Surrogate-model predictions

Formula & Method & Remark & Work of separation [J/m²] \\
\hline
Fm-3m LaBi(100) on Fm-3m NbN(100) & surrogate r2SCAN+rVV10 & - & 1.17 \\
orthorhombic BaTiO$_3$(010) on SrIn$_2$P$_2$(10$\bar{1}$0) & surrogate r2SCAN+rVV10 & - & 0.63 \\
I4/mmm CaO2(001) on Pmc21 ScAlN2(010) [wurtzite (10-10)] & surrogate r2SCAN+rVV10 & - & 2.54 \\
Ti$_3$InN(111) on Mo$_2$GaC(0001) & surrogate r2SCAN+rVV10 & - & 5.28 \\
Cs(100) on In(110) & surrogate r2SCAN+rVV10 & - & 0.82 \\
F-43m NiMnSb(110) on Pm-3m YB6(110) & surrogate r2SCAN+rVV10 & - & 2.73 \\
NiAl(110) on Ti$_3$Se$_4$(10$\bar{1}$0) & surrogate r2SCAN+rVV10 & - & 1.4 \\
R-3m AgScO2(0001) on I41/amd ScPO4(110) & surrogate r2SCAN+rVV10 & - & 0.57 \\
Be(0001) on an InTaO$_4$($\bar{1}$11) (wolframite structure) substrate & surrogate r2SCAN+rVV10 & this method failed a lab check: a work of adhesion's change between two substrates & 1.51 \\
Pd(100) on ScTe(10$\bar{1}$1) & surrogate r2SCAN+rVV10 & - & 3.78 \\
hexagonal NbN(10$\bar{1}$2) on VB$_2$(10$\bar{1}$2) & surrogate r2SCAN+rVV10 & - & 6.8 \\
ZrSi$_2$(001) on hexagonal NbN(10$\bar{1}$0) & surrogate r2SCAN+rVV10 & - & 2.39 \\
Ti(10$\bar{1}$0) on GeSe(100) & surrogate r2SCAN+rVV10 & this method failed a lab check: work of separation & 2.89 \\
Fddd TiGe2(001) on R-3m RbLaS2(10-14) & surrogate r2SCAN+rVV10 & this method failed a lab check: work of separation & 0.78 \\
Bi$_2$GeO$_5$(100) on Au$_2$O$_3$(100) & surrogate r2SCAN+rVV10 & - & 1.73 \\
Ca(001) on a MgGa$_2$O$_4$(001) (spinel structure) substrate & surrogate r2SCAN+rVV10 & this method failed a lab check: a work of adhesion's change between two substrates & 1.3 \\
F-43m ZnSe(100) on P-43m Cu3NbSe4(100) & surrogate r2SCAN+rVV10 & - & 0.9 \\
V$_3$Si(100) on SiC$_2$N$_4$(100) & surrogate r2SCAN+rVV10 & this method failed a lab check: work of separation & 2.34 \\
SrTiO$_3$(100) on La$_3$TaO$_7$(001) & surrogate r2SCAN+rVV10 & - & 1.9 \\
P-62m Pd2Si(10-10) on Pbam Y4C5(100) & surrogate r2SCAN+rVV10 & - & 2.05 \\
NbAs(001) on Rb$_2$O(111) & surrogate r2SCAN+rVV10 & this method failed a lab check: work of separation & 0.45 \\
ZrRu(110) on Sr$_2$TiO$_4$(001) & surrogate r2SCAN+rVV10 & this method failed a lab check: work of separation & 1.3 \\
ZrPtGe(001) on PtGe$_2$(101) & surrogate r2SCAN+rVV10 & - & 2.41 \\
Cu$_3$Al(001) on Y$_3$Ge$_4$(001) & surrogate r2SCAN+rVV10 & - & 2.2 \\